compound & method & interface energy E_int [J/m2] \\
\hline
RhSn2 on AlP(001) & ML-r²SCAN & 1.00 \\
ZrGa on 6H-SiC(000-1) & ML-r²SCAN & 1.82 \\
ZnO (10-10) contacted by Be5Au & ML-r²SCAN & -2.88 \\
ScB2 on Si(001), with segregated Bi & ML-r²SCAN & 1.57 \\
ZrNi on SiGe(110) & ML-r²SCAN & -0.17 \\
Ga2AsP (110) contacted by TaPt2 & ML-r²SCAN & 1.03 \\
Si (110) contacted by TiGa3, with N segregated at the interface & ML-r²SCAN & 0.59 \\
Ga2AsP (110) contacted by HfGe2 & ML-r²SCAN & 0.62 \\
ScPt on AlSb(001) & ML-r²SCAN & 0.43 \\
β-Ga2O3 (100) contacted by ZrGe & ML-r²SCAN & -2.39 \\
InAlP2 (001) contacted by IrSn & ML-r²SCAN & 0.69 \\
Si (111) contacted by BeCu, with O segregated at the interface & ML-r²SCAN & -0.43 \\
VN on AlGaAs2(110) & ML-r²SCAN & 0.92 \\
Ga2AsSb (001) contacted by Sc3RuC4 & ML-r²SCAN & -0.19 \\
AlN (10-10) contacted by Ta5Si3 & ML-r²SCAN & 2.68 \\
GaN (0001) contacted by CrPt3 & ML-r²SCAN & 1.15 \\